Neural-network predictions for possibly hypothetical materials (not first-principles results)

crystal & space group & case & method & result \\
\hline
MnNb3Co3Cu3Si3 & P-62m & - & ML-DFT-r2SCAN & absorptive part of the interband relative permittivity at 0.5 eV 48 \\
Co5Bi2Te3O15 & P1, #1 & for T = 300 K & ML-r2SCAN+U & median mean free path Λ of thermal energy carriers 27.8 nm \\
Ho2Pd2Pb & Cmmm & - & ML-DFT-r2SCAN & plasmonic quality factor −ε1/ε2 at 633 nm 0.09 \\
Sc3CoIr4 & P4/mmm, #123 & - & ML-DFT-r2SCAN & spin polarization P of the electric current 21 % \\